| Compound | Space group | Method | Bulk modulus [GPa] |
|---|---|---|---|
| P₂SeS₂ | R-3m, #166 | ML-r²SCAN+D4 | 36 |
| Au₃HfSn₄ | P-43m, #215 | ML-r²SCAN+rVV10 | 88 |
| Fe(C₂H₂K₉)₂·4H₂O | P2₁/c, #14 | ML-r²SCAN+rVV10 | 19 |
| CaSeO3 | P21/m | ML-r²SCAN+U | 64 |
| Ba₆Ti₆Nb₃Al₃B₂₈ | Cmmm, #65 | ML-DFT-r2SCAN | 112 |
| Y₄Zr₅IrAu₄ | P4/mbm, #127 | ML-DFT-r2SCAN | 103 |
| Cs2LiMgAsTe | P21/m | ML-r²SCAN+rVV10 | 20 |
| La₂Ni₄SnAs₃ | P-4m2, #115 | ML-DFT-r2SCAN | 118 |